These calculated values have been blurred a little, so none is exact

Crystal & System & Theory & Remark & Thermodynamic 0/-2 level above the valence band [eV] \\
\hline
zircon-type HfSiO4 & F_O-H_i pair & approximate HSE06 & the host may rearrange around F_O–H_i(-2) & 6.47 \\